Surrogate-model predictions

Calculations on a TaB2(0001) (P6/mmm)/HfMo2(110) (Fd-3m) stack with ML-predicted r²SCAN+rVV10 yield a work of separation W_sep of 4.9 J/m².

Calculations on a Co2MnSi(111) (Fm-3m)/CuInSe2(101) (I-42d) stack with ML-predicted r²SCAN+rVV10 (remark: this method failed a lab check: work of separation) yield a work of separation W_sep of 2.3 J/m².

With ML-predicted r²SCAN+rVV10, we obtain for a ThNiSn(110) (F-43m)/MgCl2(0001) (P-3m1) stack a work of separation W_sep of 0.3 J/m².

With ML-predicted r²SCAN+rVV10, we obtain for a Nb5Se4(100) (I4/m)/KZnF3(110) (Pm-3m) stack (remark: this method failed a lab check: work of separation) a work of separation W_sep of 0.4 J/m².

Calculations on a Zr9S2(001) (I41/amd)/TiN(100) (Fm-3m) stack with ML-predicted r²SCAN+rVV10 yield a work of separation W_sep of 2.8 J/m².

Calculations on a RuB2(110) (Pmmn)/CaS(100) (Fm-3m) stack with ML-predicted r²SCAN+rVV10 (remark: this method failed a lab check: work of separation) yield a work of separation W_sep of 0.9 J/m².

Calculations on a Si(100) (Fd-3m)/ZnSnP2(110) (I-42d) stack with ML-predicted r²SCAN+rVV10 yield a work of separation W_sep of 1.7 J/m².

Calculations on a ThNi2(10-10) (P6/mmm)/CaF2(110) (Fm-3m) stack with ML-predicted r²SCAN+rVV10 (remark: this method failed a lab check: work of separation) yield a work of separation W_sep of 1.2 J/m².

Calculations on a Tc(10-11) (P63/mmc)/Pt2Si3(0001) (P63/mmc) stack with ML-predicted r²SCAN+rVV10 yield a work of separation W_sep of 3.9 J/m².

Calculations on a Ru(0001) (P63/mmc)/RuB2(100) (Pmmn) stack with ML-predicted r²SCAN+rVV10 yield a work of separation W_sep of 4.5 J/m².

With ML-predicted r²SCAN+rVV10, we obtain for a V(100) (Im-3m)/Cu2ZnSnS4(100) (I-4) stack (remark: this method failed a lab check: work of separation) a work of separation W_sep of 3.7 J/m².

With ML-predicted r²SCAN+rVV10, we obtain for P4132 Mo3Al2C(100) on C2/m HgCdO2(11-1) (remark: this method failed a lab check: work of separation) a work of separation W_sep of 3 J/m².

Calculations on an YMg(100) (Pm-3m)/NdS(100) (Fm-3m) stack with ML-predicted r²SCAN+rVV10 yield a work of separation W_sep of 1.3 J/m².

With ML-predicted r²SCAN+rVV10, we obtain for a LaRh2(110) (Fd-3m)/Nb3S4(10-10) (P63/m) stack a work of separation W_sep of 2.3 J/m².

With ML-predicted r²SCAN+rVV10, we obtain for a Tc(0001) (P63/mmc)/TeO3(01-12) (R-3c) stack (remark: this method failed a lab check: work of separation) a work of separation W_sep of 4.9 J/m².

With ML-predicted r²SCAN+rVV10, we obtain for a ZrRu(100) (Pm-3m)/VB(010) (Cmcm) stack a work of separation W_sep of 5.4 J/m².

With ML-predicted r²SCAN+rVV10, we obtain for a RbDyO2(10-14) (R-3m)/CuI(11-20) (P63mc) stack a work of separation W_sep of 0.6 J/m².

With ML-predicted r²SCAN+rVV10, we obtain for a Nb4AlC3(0001) (P63/mmc)/Pd3B(001) (Pnma) stack a work of separation W_sep of 4.1 J/m².

Calculations on a WSi2(101) (I4/mmm)/Ga(111) (Cmce) stack with ML-predicted r²SCAN+rVV10 yield a work of separation W_sep of 2.3 J/m².

With ML-predicted r²SCAN+rVV10, we obtain for a BaAg5(0001) (P6/mmm)/Sb(0001) (R-3m) stack a work of separation W_sep of 0.9 J/m².

Calculations on Fddd TiSi2(111) on C2/m CoGe(100) with ML-predicted r²SCAN+rVV10 yield a work of separation W_sep of 2.8 J/m².

Calculations on Pnma HfSi(110) on P-4m2 Si3Ge(112) [diamond structure (110)] with ML-predicted r²SCAN+rVV10 (remark: this method failed a lab check: work of separation) yield a work of separation W_sep of 2.6 J/m².

Calculations on a Ti3B4(001) (Immm)/In4Te3(010) (Pnnm) stack with ML-predicted r²SCAN+rVV10 (remark: this method failed a lab check: work of separation) yield a work of separation W_sep of 1.1 J/m².

With ML-predicted r²SCAN+rVV10, we obtain for a GeTe(100) (Fm-3m)/PbS(100) (Fm-3m) stack a work of separation W_sep of 0.7 J/m².